Estimated by a model fitted to DFT

estimated r2SCAN+rVV10 run on L12 NbRh3(100) on a rhombohedral Ti8C5(01-12) substrate finished: ideal work of separation = 4.17 J/m2